At the ML-r²SCAN+rVV10 level, ordered MoSe0.5S1.5 (P-6m2) shows an orientation-averaged linear expansion coefficient α(300 K) of 7 ppm/K.
According to ML-r2SCAN, O10Pd3Ru2Sc5 (R-3m) has an orientation-averaged linear expansion coefficient α(300 K) of 6 ppm/K.
According to ML-r²SCAN, quasi-harmonic to first order, NSe4SrV3 (P2/m) has a mean linear thermal expansion coefficient at 300 K from r2SCAN of 13 ppm/K.
At the ML-r²SCAN, quasi-harmonic to first order level, Cu3Ir3RuPt2Rh2 (C2/m) shows a mean linear thermal expansion coefficient at 300 K from r2SCAN of 9 ppm/K.